Estimated by a model fitted to DFT

I-42m Cu2HgSiTe4(001) on F-43m HfPdSn(100) | ML-r2SCAN+rVV10 | separation work 1.8 J/m^2
P42/mnm RuO2(110) on P4/mbm YB4(001) | ML-r2SCAN+rVV10 | separation work 4.6 J/m^2
cubic Cs₂SnCl₆(100)/cubic GaN(100) stack | ML-r2SCAN+rVV10 | separation work 0.4 J/m^2
MoSi2-type TaNi₂(001)/cubic Rb₂Se(110) stack | ML-r2SCAN+rVV10 (remark: this method failed a lab check: work of separation) | separation work 1 J/m^2
tetragonal TiAl(001)/α-Al(111) stack | ML-r2SCAN+rVV10 | separation work 3.9 J/m^2
cubic BeSe(100)/tetragonal PtS(101) stack | ML-r2SCAN+rVV10 | separation work 1.1 J/m^2
monoclinic CoGe(110)/hexagonal NbSe₂(0001) stack | ML-r2SCAN+rVV10 | separation work 1.3 J/m^2
rhombohedral KTbS₂(0001)/tetragonal Bi₂O₂Se(112) stack | ML-r2SCAN+rVV10 | separation work 0.5 J/m^2
hexagonal Co(10-11)/marcasite-type NiSb₂(110) stack | ML-r2SCAN+rVV10 | separation work 3 J/m^2
orthorhombic Pd₂B(010)/rhombohedral NaInS₂(10-14) stack | ML-r2SCAN+rVV10 (remark: this method failed a lab check: work of separation) | separation work 1 J/m^2
cubic AgCl(110)/cubic ScNiBi(110) stack | ML-r2SCAN+rVV10 | separation work 1.5 J/m^2
tetragonal CoPt(001)/hexagonal Ta₂GaC(0001) stack | ML-r2SCAN+rVV10 | separation work 6 J/m^2
orthorhombic ScSi(010)/cubic TiIr₃(110) stack | ML-r2SCAN+rVV10 | separation work 5.3 J/m^2
TiN(001)/B-terminated MgB₂(10−14) | ML-r2SCAN+rVV10 (remark: this method has passed no lab check, and failed one on pairs that react) | ideal work of separation (W_sep) 1.1 J/m^2
cubic CaS(100)/stannite Ag₂ZnSnS₄(001) stack | ML-r2SCAN+rVV10 | separation work 0.8 J/m^2
K(110)/LaPO₄(010) | ML-r2SCAN+rVV10 (remark: this method failed a lab check: a work of adhesion's change between two substrates) | ideal work of separation (W_sep) 0.5 J/m^2
cubic TmAu(110)/cubic RuGe(110) stack | ML-r2SCAN+rVV10 (remark: this method failed a lab check: work of separation) | separation work 3.1 J/m^2
P4/mmm FePd(001) on R-3m Ti8C5(01-12) | ML-r2SCAN+rVV10 | separation work 4.3 J/m^2
fcc Pd(111)/monoclinic BiSe₂(100) stack | ML-r2SCAN+rVV10 (remark: this method failed a lab check: work of separation) | separation work 2.4 J/m^2
L21 Co₂MnGe(110)/cubic ScPtSb(110) stack | ML-r2SCAN+rVV10 (remark: this method failed a lab check: work of separation) | separation work 2.7 J/m^2
orthorhombic YGe(001)/bcc Mo(110) stack | ML-r2SCAN+rVV10 | separation work 2.9 J/m^2
P63/mmc Mg(10-10) on Fm-3m Pt(100) | ML-r2SCAN+rVV10 | separation work 4.6 J/m^2
hexagonal InGaO₃(10-12)/tetragonal Ba₂HfS₄(001) stack | ML-r2SCAN+rVV10 | separation work 0.7 J/m^2